Surrogate-model predictions

Task: estimate the ML-predicted r2SCAN+rVV10 result for Cmcm VB(010) on Fm3̄m MgO(100) (remark: this method failed a lab check: work of separation).
Answer: work of separation W_sep 3.13 J/m^2

Task: estimate the ML-predicted r2SCAN+rVV10 result for Fm3̄m LaH₂(111) on P2/c YTaO₄(010) (remark: this method failed a lab check: work of separation).
Answer: work of separation W_sep 1.25 J/m^2

Task: estimate the ML-predicted r2SCAN+rVV10 result for Im-3m Nb(111) on R-3m Bi(01-15).
Answer: work of separation W_sep 2.65 J/m^2

Task: estimate the ML-predicted r2SCAN+rVV10 result for Bi(0001) on RuO₂(110) (remark: this method has passed no lab check, and failed one on pairs that react).
Answer: work of separation W_sep 0.91 J/m^2

Task: estimate the ML-predicted r2SCAN+rVV10 result for Fm3̄m LuS(100) on P6̄m2 NbN(101̄2).
Answer: work of separation W_sep 2.87 J/m^2

Q: What does ML-predicted r2SCAN+rVV10 give for P4̄m2 AlInAs₂(112) [zincblende (110)] on Fm3̄m ThO₂(110)?
A: The work of separation W_sep is 1.38 J/m^2.

Q: What does ML-predicted r2SCAN+rVV10 give for CoAl(110) on B-ended W2B(001) (CuAl2 structure) (remark: this method has passed no lab check, and failed one on pairs that react)?
A: The work of separation W_sep is 4.27 J/m^2.

Task: estimate the ML-predicted r2SCAN+rVV10 result for Fm3̄m NbN(100) on R3̄m HgIn(101̄4).
Answer: work of separation W_sep 1.26 J/m^2

Task: estimate the ML-predicted r2SCAN+rVV10 result for P6₃/mmc Pt₂B(0001) on Fdd2 Ag₂O₃(010) (remark: this method failed a lab check: work of separation).
Answer: work of separation W_sep 3 J/m^2

Task: estimate the ML-predicted r2SCAN+rVV10 result for I4/mmm ZrH2(101) on Pnma NiSi(011).
Answer: work of separation W_sep 2.39 J/m^2

Q: What does ML-predicted r2SCAN+rVV10 give for I4/mcm Nb₅Si₃(110) on Fm3̄m Pd(100)?
A: The work of separation W_sep is 4.59 J/m^2.

Task: estimate the ML-predicted r2SCAN+rVV10 result for Fm-3m TbAs(100) on P4/nmm LaOBr(001) (remark: this method failed a lab check: work of separation).
Answer: work of separation W_sep 0.6 J/m^2

Q: What does ML-predicted r2SCAN+rVV10 give for Pm3̄m TbMg(100) on I4/mmm TiGa₃(112)?
A: The work of separation W_sep is 2.67 J/m^2.

Q: What does ML-predicted r2SCAN+rVV10 give for P6₃/mmc Pt₂Si₃(0001) on P4₂/mnm FeF₂(001) (remark: this method failed a lab check: work of separation)?
A: The work of separation W_sep is 1.45 J/m^2.

Q: What does ML-predicted r2SCAN+rVV10 give for P3̄m1 Ti₂O(101̄0) on P4/mbm Mo₃B₂(100)?
A: The work of separation W_sep is 5.24 J/m^2.

Task: estimate the ML-predicted r2SCAN+rVV10 result for Ta(110) on β-silicon nitride-structured Si₃N₄(101̄0) (remark: this method failed its lab check).
Answer: work of separation W_sep 3.43 J/m^2